Surrogate-model predictions

* 4H-SiC, complex of substitutional Sr on the Si sublattice and a Zr_Si substitution: ML-predicted HSE06 (remark: shallow levels aren't counted) 0/-1 thermodynamic level (from VBM) 1.24 eV